Approximate values from a learned model (not first-principles results):

Rh (Fm$\bar{3}$m), dilute Ga dopant by ML-DFT (r2SCAN) => heat of solution from its element -1.23 eV
Ga$_2$ZnKP$_3$ (Ama2), 300 K by ML-DFT (r2SCAN) => isotopically pure lattice thermal conductivity 2.79 W/(m K)
In$_{0.75}$Al$_{0.1875}$Ga$_{0.0625}$As/Al$_{0.125}$In$_{0.875}$P interface grown on InP(001) by ML-HSE06+SOC (remark: this method failed a lab check) => electron barrier from the first layer into the second 0.37 eV
Imma Zn2SnO4(010) [spinel (110)] on P21/c TaON(100) by ML-r²SCAN+rVV10 (remark: this method failed a lab check) => work of separation 2.02 J/m²
C$_{14}$H$_{20}$ClURh$_2$S (P$\bar{1}$) by ML-hybrid DFT (HSE06) => predicted band gap 2.63 eV
hexagonal WSe$_2$(0001) covered by tetragonal Ni$_3$P(101) by ML-r²SCAN+rVV10 (remark: this method failed a lab check) => work of separation 0.95 J/m²
NiNbGe (Pnma) by ML-DFT (PBEsol) => predicted band gap 0.00 eV
LuGa14As7Se9 (P-1) by ML-DFT (r2SCAN) => bulk modulus 45.4 GPa